Estimates, from a fitted model

For each compound: ML-estimated heat of formation [eV per atom]; ML-estimated volume per atom [Å^3]
ThCo₃ (space group R-3m, rhombohedral): -0.21 15.32